Values estimated by a neural network for known or invented materials:

[ML-r²SCAN+rVV10] (012)-oriented Pb3SeI3Br surface (space group No. 29), from the bulk band edges: E_vac − E_VBM = 6.15 eV
[ML-DFT-r2SCAN] (010)-oriented Ca2CuSiF11 surface (space group No. 44), from the bulk band edges: E_vac − E_VBM = 9.50 eV
[ML-DFT-HSE06] (20-1)-oriented Ge2H4LiO5V surface (space group No. 12), from the bulk band edges: E_vac − E_VBM = 5.66 eV
[ML-DFT-HSE06] (110)-oriented Li7SbTe2 surface (space group No. 44), from the bulk band edges: E_vac − E_VBM = 4.01 eV
[ML-DFT-r2SCAN] (10-11)-oriented CaAgP surface (space group No. 194), from the bulk band edges: E_vac − E_VBM = 2.36 eV
[ML-DFT-r2SCAN] CaCd2O3 (space group Imm2), (100) surface, from the bulk band edges: E_vac − E_VBM = 5.11 eV
[ML-DFT-HSE06] (101)-oriented Rb2LiPtBr9 surface (space group No. 62), from the bulk band edges: E_vac − E_VBM = 6.87 eV
[ML-DFT-r2SCAN] (100)-oriented SrBeV2O7 surface (space group No. 62), from the bulk band edges: E_vac − E_VBM = 7.77 eV
[ML-DFT-r2SCAN] BeZn2WO5 (space group C2/m), (001) surface, from the bulk band edges: E_vac − E_VBM = 4.84 eV
[ML-DFT-HSE06] beryllium oxide (BeO) (space group No. 186), (0001) face, from the bulk band edges: E_vac − E_VBM = 8.46 eV
[ML-DFT-HSE06] (110)-oriented β-NaFeO2-type lithium thiogallate surface, from the bulk band edges: E_vac − E_VBM = 7.24 eV
[ML-DFT-r2SCAN] potassium trivanadate (KV3O8) (space group No. 63), (100) face, from the bulk band edges: E_vac − E_VBM = 7.42 eV